Machine-learning estimates, not calculations

[surrogate HSE06] monoclinic HfO2, Hf_O-Zr_Hf complex (remark: shallow levels aren't counted): transition level for +6/+4 relative to the VBM = 2.22 eV
[ML-estimated HSE06] beta-SiC, Pt on C's site next to interstitial Na (remark: shallow levels aren't counted): +1/0 ionization level above the VBM = 1.34 eV
[ML-HSE06] α-Al2O3, B on Al's site next to interstitial K (remark: shallow levels aren't counted): transition level above valence band (+2/+1) = 0.64 eV